Formula; Symmetry; Functional; Cohesive energy Ec [eV/atom]
Zn2V3; P4/m; ML-r²SCAN+rVV10; 3.63